Estimated by a model fitted to DFT

ML-estimated r2SCAN+rVV10 run on K₂PdCl₄(001) [P4/mmm]/SrMg₂N₂(101̄1) [P3̄m1] finished: work of separation W_sep = 0.65 J/m2